Si0.3125Ge0.65625Sn0.03125/Si0.5625Ge0.4375 on Ge(110) / ML-HSE06 with spin–orbit coupling (remark: this method failed a lab check) / valence band offset ΔE_v (positive if lower in Si₀.₅₆₂₅Ge₀.₄₃₇₅) 0.2 eV
Cd(101̄0)/ML GaTe junction / ML-r2SCAN+rVV10 with HSE06 band edges (remark: this method failed a lab check) / n-type Schottky barrier 0.5 eV
TiHfPb₂O₆ in P1, lead interstitial migration, ion charge: 2, path: the easiest / ML-HSE06 on a learned potential's paths / diffusion barrier 0.1 eV
interface of β-AlGaO₃ with β-Al₀.₅In₀.₂₅Ga₁.₂₅O₃ grown on β-AlGaO₃(001) / an ML model of a dielectric-dependent hybrid with spin–orbit coupling (remark: this method failed a lab check) / valence band offset ΔE_v (positive if lower in β-Al₀.₅In₀.₂₅Ga₁.₂₅O₃) -0.2 eV
fcc Ni(100) on top of tetragonal TlInSe₂(110) / ML-r2SCAN+rVV10 with HSE06 band edges (remark: this method failed a lab check) / n-type Schottky barrier 0.0 eV
interface of PbZrₓSn₁₋ₓO₃ (x = 0.75) with SrₓPb₁₋ₓHfO₃ (x = 0.5) grown on SrSnO₃(001) / an ML model of a dielectric-dependent hybrid with spin–orbit coupling (remark: this method failed a lab check) / valence band offset ΔE_v (positive if lower in Sr₀.₅Pb₀.₅HfO₃) -0.1 eV
SrB4O7 in Pnma / ML-DFT-r2SCAN / static relative permittivity 9
IrAu₂O₃ in C2/m, neutral V(O) center, O-rich conditions / ML-DFT-r2SCAN / ΔE_f 2.3 eV
Co2V3 in Pmma, (100) surface / ML-DFT-r2SCAN / E_surf 2.7 J/m²
Pa₂Li₂K₄S₉ in Pc / ML-r2SCAN+rVV10 / ΔE_f -1.6 eV per atom
BeS (beryllium sulfide) in F4̄3m, P(S) center / ML-DFT-HSE06 (remark: further charges may be stable) / (0/+1) charge transition level above the VBM 0.5 eV
HfK₂Te₃O₁₂ in R3̄m / ML-DFT-r2SCAN / electron effective mass 0.5 m_e